Machine-learning estimates, not calculations

* B2 VTc(111) on top of cubic Yb(110): surrogate r2SCAN+rVV10 work of separation W_sep 2.7 J/m²
* α-GaGeTe(0001) on top of cubic CdS(111)A: surrogate r2SCAN+rVV10 work of separation W_sep 0.3 J/m²
* tetragonal NbP(001) on top of orthorhombic ScAlO3(100): surrogate r2SCAN+rVV10 (remark: this method failed a lab check: work of separation) work of separation W_sep 1.9 J/m²
* Pnma BaI2(001) on P63/mmc LiO(0001): surrogate r2SCAN+rVV10 work of separation W_sep 0.5 J/m²
* chalcopyrite CaGeN2(001) on top of Ruddlesden-Popper Ca3Ti2O7(100): surrogate r2SCAN+rVV10 work of separation W_sep 2 J/m²
* cubic TbHg(110) on top of monoclinic CuAl(10-1): surrogate r2SCAN+rVV10 work of separation W_sep 2.3 J/m²
* 1T-PtTe2(0001) on top of hexagonal ScTe(10-13): surrogate r2SCAN+rVV10 work of separation W_sep 1.4 J/m²
* orthorhombic Sr3P4(110) on top of cubic RbF(100): surrogate r2SCAN+rVV10 work of separation W_sep 0.5 J/m²
* Ce(001) on Al2SiO5(001) (andalusite structure): surrogate r2SCAN+rVV10 (remark: this method failed a lab check: a work of adhesion's change between two substrates) work of separation W_sep 2.1 J/m²
* orthorhombic Nb5B6(010) on top of orthorhombic Ag2SiO3(001): surrogate r2SCAN+rVV10 (remark: this method failed a lab check: work of separation) work of separation W_sep 3.1 J/m²
* tetragonal Ag2BaGeS4(001) on top of tetragonal Ba2HfS4(001): surrogate r2SCAN+rVV10 work of separation W_sep 0.6 J/m²
* rutile IrO2(100) on top of CdSb-type ZnAs(010): surrogate r2SCAN+rVV10 (remark: this method failed a lab check: work of separation) work of separation W_sep 2.3 J/m²